Surrogate-model predictions

surrogate HSE06 run on 4H-SiC, complex of S in place of one C atom and S substituting for C finished: binding energy of the 0 complex = 0.27 eV
surrogate HSE06 run on In0.5Ga0.5As, with In and Ga in alternate (001) planes (the real alloy is mostly random), C-on-As substitution and Sc on the Ga sublattice on neighbouring sites finished: binding energy (positive if they attract) (C_As(-1) + Sc_Ga(0) → C_As–Sc_Ga(-1)) = 0.19 eV
ML-predicted HSE06 run on HfO2, mobile interstitial B in the +1 charge state, monoclinic finished: migration barrier = 1.34 eV
ML-predicted HSE06 run on monoclinic ZrO2, single Ni interstitial and the H_i defect on neighbouring sites (remark: shallow levels aren't counted) finished: +2/+1 level, VBM-referenced = 2.85 eV